Rough figures, taken from calculations and perturbed at random.

Approximate r2SCAN meta-GGA predicts the formation energy of a vacancy for W-vacancy-assisted migration of W-site Sn in W (wolfram) (Im-3m, bcc) to be 3.71 eV.
For reference, the approximate r2SCAN meta-GGA formation energy of a vacancy for Ge migration by the vacancy mechanism in Ru (P63/mmc, hcp, on Ru's site, paired with a vacancy of Ru) is about 2.97 eV.
Using approximate r2SCAN meta-GGA, we find that the formation energy of a vacancy for Ge migration by the vacancy mechanism in Mo (Im-3m, bcc, on Mo's site, paired with a vacancy of Mo) is 3.20 eV.
Note on Ru-vacancy-assisted migration of Ru-site In in Ru (elemental ruthenium) (P6_3/mmc, hcp): formation energy of a vacancy with approximate r2SCAN meta-GGA is about 2.66 eV.
For Pt migration by the vacancy mechanism in Mo (Im-3m, bcc, on Mo's site, paired with a vacancy of Mo), the formation energy of a vacancy expected from approximate r2SCAN meta-GGA is 3.31 eV.
We report the approximate r2SCAN meta-GGA formation energy of a vacancy for Rh-vacancy-assisted migration of Rh-site Al in Rh (elemental rhodium) (Fm-3m, fcc) as about 2.1 eV.
According to approximate r2SCAN meta-GGA, the formation energy of a vacancy for Ag migration by the vacancy mechanism in Ru (P63/mmc, hcp, on Ru's site, paired with a vacancy of Ru) equals 2.78 eV.
Within the approximate r2SCAN meta-GGA approximation, the formation energy of a vacancy for Ir-vacancy-assisted migration of Ir-site Ge in Ir (iridium) (Fm-3m, fcc) takes the value 1.77 eV.
For Ti-vacancy-assisted migration of Ti-site Nb in Ti (titanium) (P6_3/mmc, hcp), approximate r2SCAN meta-GGA gives the formation energy of a vacancy as about 2.1 eV.
Note on Ta-vacancy-assisted migration of Ta-site Re in Ta (elemental tantalum) (Im-3m, bcc): formation energy of a vacancy with approximate r2SCAN meta-GGA is 3.25 eV.
